At the ML-r²SCAN + SOC level, tetragonal LiAcF4 in P4/mmm, no. 123 shows a spin-splitting coefficient α for conduction electrons of 0.000 eV Å.

At the ML-r²SCAN + SOC level, monoclinic C30H8Cl10N4 in P2_1/c, no. 14 shows a spin-splitting coefficient α for conduction electrons of 0.000 eV Å.

At the ML-r²SCAN + SOC level, monoclinic TlCoO2(OH)2 in Cm, no. 8 shows a spin-splitting coefficient α for conduction electrons of 0.090 eV Å.

At the ML-r²SCAN + SOC level, orthorhombic Ag2CdSiS4 in Pna2_1, no. 33 shows a spin-splitting coefficient α for conduction electrons of 0.050 eV Å.

At the ML-r²SCAN + SOC level, monoclinic Cs2W2O7 in P2_1/c, no. 14 shows a spin-splitting coefficient α for conduction electrons of 0.000 eV Å.

At the ML-r²SCAN + SOC level, orthorhombic Cs2Zn3S4 in Ibam, no. 72 shows a spin-splitting coefficient α for conduction electrons of 0.000 eV Å.

At the ML-r²SCAN + SOC level, K2Sr6Ta8MnV2O33 in P21/c shows a spin-splitting coefficient α for conduction electrons of 0.000 eV Å.

At the ML-r²SCAN + SOC level, orthorhombic LiPSe4 in Fmmm, no. 69 shows a spin-splitting coefficient α for conduction electrons of 0.000 eV Å.

At the ML-r²SCAN + SOC level, monoclinic Cs5Rb3Mn3Tl6Br20 in P2_1, no. 4 shows a spin-splitting coefficient α for conduction electrons of 0.193 eV Å.

According to ML-r²SCAN + SOC, monoclinic H18W5C15Br2O6 in P2_1, no. 4 has a spin-splitting coefficient α for conduction electrons of 0.136 eV Å.

At the ML-r²SCAN + SOC level, cubic TaIrCuAl in F-43m, no. 216 shows a spin-splitting coefficient α for conduction electrons of 0.131 eV Å.

At the ML-r²SCAN + SOC level, Ca2TeS in Cm shows a spin-splitting coefficient α for conduction electrons of 0.084 eV Å.

At the ML-r²SCAN + SOC level, triclinic N18H13AgFP in P-1, no. 2 shows a spin-splitting coefficient α for conduction electrons of 0.000 eV Å.

According to ML-r²SCAN + SOC, orthorhombic Li6Np2Pt3Br24 in Ama2, no. 40 has a spin-splitting coefficient α for conduction electrons of 0.096 eV Å.

At the ML-r²SCAN + SOC level, monoclinic KAcBeF6 in P2_1/m, no. 11 shows a spin-splitting coefficient α for conduction electrons of 0.000 eV Å.

According to ML-r²SCAN + SOC, triclinic LuC4F15 in P-1, no. 2 has a spin-splitting coefficient α for conduction electrons of 0.000 eV Å.

At the ML-r²SCAN + SOC level, LaV3O9 in P21/m shows a spin-splitting coefficient α for conduction electrons of 0.000 eV Å.

According to ML-r²SCAN + SOC, trigonal TiP2O6Cl2 in P-3m1, no. 164 has a spin-splitting coefficient α for conduction electrons of 0.000 eV Å.

At the ML-r²SCAN + SOC level, rhombohedral CsKCa2Br6 in R3, no. 146 shows a spin-splitting coefficient α for conduction electrons of 0.074 eV Å.

According to ML-r²SCAN + SOC, tetragonal RbLu(BH4)4 in I4_1/a, no. 88 has a spin-splitting coefficient α for conduction electrons of 0.000 eV Å.

According to ML-r²SCAN + SOC, orthorhombic K2MoO4 in Fddd, no. 70 has a spin-splitting coefficient α for conduction electrons of 0.000 eV Å.

At the ML-r²SCAN + SOC level, monoclinic Rb4AgSb2AuS8 in P2_1/m, no. 11 shows a spin-splitting coefficient α for conduction electrons of 0.000 eV Å.

At the ML-r²SCAN + SOC level, monoclinic BaAs in C2/m, no. 12 shows a spin-splitting coefficient α for conduction electrons of 0.000 eV Å.

According to ML-r²SCAN + SOC, hexagonal Cs5Na2Li2Bi3 in P6_3/mmc, no. 194 has a spin-splitting coefficient α for conduction electrons of 0.000 eV Å.